Rough figures, taken from calculations and perturbed at random.

We consider a defect pair of a Ti-for-Hf substitution and a P-for-Si substitution in zircon-type hafnium silicate (remark: P_Si–Ti_Hf(-5) may not be converged), for which the approximate HSE06 transition level (3-/5-) above E<sub>v</sub> is 6.2 eV.
We report the approximate r2SCAN (VASP, relaxed) electron SBH shift for S_i in the a-Ti<sub>0.50</sub>Si<sub>0.50</sub> layer of a contact to Si (site 2, coordination 1 Ti + 4 Si, sample 1) as about 0.0 eV.
The approximate HSE06 number for the highest saddle-point energy for solute jumps of Zr migration by the vacancy mechanism in SnO2 (P42/mnm, rutile, on Sn's site, paired with a vacancy of Sn, charge -4) is about 3.5 eV.
The approximate r2SCAN+rVV10 with HSE06 band edges functional places the valence-band edge of LaYO<sub>3</sub> above that of CuAlSe<sub>2</sub> for tetragonal CuAlSe<sub>2</sub>(101) with an orthorhombic LaYO<sub>3</sub>(001) overlayer at -2.73 eV.
The approximate r2SCAN+rVV10 with HSE06 band edges prediction for the conduction-band edge of MgI<sub>2</sub> above that of BN of a MgI<sub>2</sub>/BN heterobilayer is -1.32 eV.
Method: approximate HSE06+SOC; property: electron SBH shift; structure: As-doped a-Ti<sub>0.50</sub>Si<sub>0.50</sub>/Si contact sample 11 (dopant on Si site 1, layer 2, coordination: 1 Ti + 4 Si); value: -0.20 eV.
What does approximate r2SCAN give for the intergranular segregation free energy of P in Ru at 600 K? -1.60 eV.
If you need the valence-band edge of ZrSe<sub>3</sub> above that of MoTe<sub>2</sub> for a MoTe<sub>2</sub>/ZrSe<sub>3</sub> heterobilayer (remark: this method failed a lab check: barrier for holes), approximate r2SCAN+rVV10 with HSE06 band edges gives about -0.23 eV.
The intergranular segregation free energy for Sc in Ag at 550 K, according to approximate r2SCAN, is -0.1 eV.
The n-SBH for Ca<sub>5</sub>Sb<sub>3</sub>/Si(110) (remark: this method failed its lab check), according to approximate r2SCAN with HSE06 band edges, is about 0.7 eV.
With the approximate HSE06 functional, the E<sub>bind</sub> (isolated defects minus complex) for (C<sub>O</sub>-N<sub>O</sub>)<sup>3+</sup> from C<sub>O</sub><sup>4+</sup> + N<sub>O</sub><sup>-</sup> for C on O's site next to N on O's site in monoclinic ZrO2 (P21/c) (remark: the host may rearrange around C_O(+4); a level of C_O–N_O may be missing) works out to about 3.1 eV.
Going by approximate HSE06, the highest saddle-point energy for solute jumps for diffusion of Hf-site Zr via Hf vacancies in polar orthorhombic hafnium oxide (Pca2<sub>1</sub>, no. 29, net charge -4) (remark: The r2SCAN search in 96 sites also met a path whose top is at only about 2.3 eV) should be about 2.96 eV.
Turning to a defect pair of a vacant Te site and a Na-for-Cd substitution in zinc-blende cadmium telluride, the approximate HSE06 E<sub>bind</sub> (isolated defects minus complex) for neutral pair from neutral constituents amounts to about 1.38 eV.
Going by approximate r2SCAN (VASP, relaxed, force limit: 0.01, spin orbit: False), the dopant segregation energy referenced to the bulk for the Sn_Si defect coordinated to 1 Ge and 3 Si at site 1 in plane 2 of Si<sub>0.5</sub>Ge<sub>0.5</sub>/a-Ti<sub>0.50</sub>(Si,Ge)0.50 junction sample 13 should be -0.1 eV.
Q: What is the approximate HSE06 E<sub>bind</sub> (isolated defects minus complex) for Fermi level at the conduction band minimum for Nb on Hf's site next to interstitial N in monoclinic HfO2 (P21/c) (remark: Nb_Hf–N_i can rearrange into a lower defect; N_i(-3) can rearrange into a lower defect; the host may rearrange around N_i(-3); N_i can rearrange into a lower defect)? A: about -0.23 eV.
The segregation energy per point defect that approximate r2SCAN (Ansatz, on a learned potential's structure, mesh ang: 32) assigns to a Σ5(210) copper grain boundary with sulfur segregated to interstitial site 1 in a 2-fold supercell is about -1.16 eV.
Evaluating the energy per unit area to separate the interface into unrelaxed slabs for monolayer phosphorene in contact with AuAl<sub>2</sub>(111) (remark: the sheet didn't stay whole) with approximate r2SCAN+rVV10 gives about 1.19 J m⁻².
